{"compound": "AuMnGe", "space_group": "P-62m", "system": "Mn–Au antisite pair, charge: 0", "method": "ML-DFT (r2SCAN)", "energy cost of swapping two nearby atoms [eV]": 0.44}
{"compound": "RhMgAg2F7", "space_group": "Imma", "system": "Rh–Mg antisite pair, charge: 0", "method": "ML-DFT (r2SCAN)", "energy cost of swapping two nearby atoms [eV]": 1.06}
{"compound": "ThPdIn", "space_group": "P63/mmc", "system": "Pd and In on each other's sites, charge: 0", "method": "ML-DFT (r2SCAN)", "energy cost of swapping two nearby atoms [eV]": 0.94}
{"compound": "Al2GeO5", "space_group": "P-1", "system": "Al–Ge antisite pair, charge: 0", "method": "ML-DFT (r2SCAN)", "energy cost of swapping two nearby atoms [eV]": 0.96}
{"compound": "Pd20Sn13", "space_group": "Cmcm", "system": "Sn and Pd on each other's sites, charge: 0", "method": "ML-DFT (r2SCAN)", "energy cost of swapping two nearby atoms [eV]": 1.34}
{"compound": "In3MgCr", "space_group": "I-4m2", "system": "In–Mg antisite pair, charge: 0", "method": "ML-DFT (r2SCAN)", "energy cost of swapping two nearby atoms [eV]": 0.24}
{"compound": "Al3Ru", "space_group": "P42/mnm", "system": "Al–Ru antisite pair, charge: 0", "method": "ML-DFT (r2SCAN)", "energy cost of swapping two nearby atoms [eV]": 3.16}
{"compound": "CuScOS", "space_group": "P1", "system": "Sc–Cu antisite pair, charge: 0", "method": "ML-DFT (r2SCAN)", "energy cost of swapping two nearby atoms [eV]": 3.32}
{"compound": "InCuAsO5", "space_group": "P4/nmm", "system": "As–In antisite pair, charge: 0", "method": "ML-DFT (r2SCAN)", "energy cost of swapping two nearby atoms [eV]": 3.09}
{"compound": "ordered Sr0.5Ca2.5Sb2", "space_group": "C2/m", "system": "Sr–Ca antisite pair, charge: 0", "method": "ML-r2SCAN+rVV10", "energy cost of swapping two nearby atoms [eV]": 0.15}
{"compound": "Ag6GeO8Se", "space_group": "I41/amd", "system": "Ag–Ge antisite pair, charge: 0", "method": "ML-DFT (r2SCAN)", "energy cost of swapping two nearby atoms [eV]": 4.67}
{"compound": "GaPdMg", "space_group": "Pnma", "system": "Ga–Pd antisite pair, charge: 0", "method": "ML-DFT (r2SCAN)", "energy cost of swapping two nearby atoms [eV]": 0.96}